Estimates from a network trained on simulations.

formula	symmetry	theory	lowest bulk plasmon energy [eV]
rhombohedral BiPt4Sn3Sr2	R3, #146	ML-r2SCAN meta-GGA	12.1
Sc2RuGa2	Immm	ML-r2SCAN meta-GGA	15.0
tetragonal FePd2Rh4Zr	P4/mmm, #123	ML-r2SCAN meta-GGA	9.4
hexagonal TaTe	P63/mmc, #194	ML-r2SCAN meta-GGA	19.8